Compound & Symmetry & Functional & Bare Drude plasma energy [eV] \\
\hline
orthorhombic Ni5Sc4 & No. 71 & ML-r²SCAN & 3.32 \\
rhombohedral Mg16CrAl12 & No. 160 & ML-r²SCAN & 3.48 \\
trigonal Ba2Pt4InGe3 & No. 147 & ML-r²SCAN & 3.92 \\
monoclinic AgMg5Se6 & No. 12 & ML-r²SCAN & 1.76 \\